Neural-network predictions for real and hypothetical materials (not simulated directly):

Crystal; Symmetry; System; Theory; Defect formation enthalpy ΔHf [eV]
Y2CoIn8; P4/mmm; neutral Co vacancy, Co-rich; ML-r²SCAN; 0.35